Output of a DFT surrogate for real and hypothetical materials (not calculations)

With ML-DFT (r2SCAN), we obtain for a (113)-oriented surface of orthorhombic ordered RhGe0.5Si1.5 (Amm2) a DFT-r2SCAN CO adsorption energy of -1.13 eV. Calculations on the (110) surface of Ir2SnSb (P-1) with ML-DFT (r2SCAN) yield a DFT-r2SCAN H2O adsorption energy of -0.44 eV. Calculations on a (010)-oriented surface of monoclinic silver tantalum fluoride (Ag2TaF8) (C2/m) with ML-DFT (r2SCAN) yield an adsorption energy E_ads of H at the r2SCAN level of -0.88 eV. With ML-RPBE, we obtain for the (01-15) surface of Ti9SnC8S2 (P-3m1) an energy of hydrogen adsorption with the revised Perdew–Burke–Ernzerhof (RPBE) functional of -0.34 eV. Calculations on the (100) surface of ZrMo2Hf4 (Pm-3m) with an ML model of the study of adsorption in HSE06+D4 (starting from r2SCAN's structures) yield a ΔE_ads of Cl (HSE06-D4) of -2.99 eV. With an ML model of the study of adsorption in HSE06+D4 (starting from r2SCAN's structures), we obtain for a (110)-oriented surface of cubic iridium hafnium antimonide (Ir2HfSb) (Fm-3m) a HSE06-D4 adsorption energy of CH3 of 0.29 eV. With ML-RPBE, we obtain for the (100) surface of CoZn4 (I4/m) an energy of nitrogen adsorption with the revised Perdew–Burke–Ernzerhof (RPBE) functional of 0.68 eV. Calculations on the (011) surface of Pt2HfSi (Imm2) with ML-RPBE yield an energy of oxygen adsorption with the revised Perdew–Burke–Ernzerhof (RPBE) functional of -1.32 eV.